Surrogate-model predictions for real and hypothetical materials (not calculations).

ML-r2SCAN+rVV10 run on hexagonal PrFSe(0001) (space group P-6m2) (remark: 4f levels left out) finished: ionization potential = 5.26 eV
ML-r2SCAN and r2SCAN+rVV10 run on monoclinic Ag2In2GeSe6 (space group Cc) finished: static dielectric constant = 11.2